Estimates for ideal, clean interfaces

Formula, Method, Interfacial work of separation [J/m2]
CdBr₂ (0001) [4H polytype]/cubic HfO₂ (111), surrogate r²SCAN+rVV10, 0.24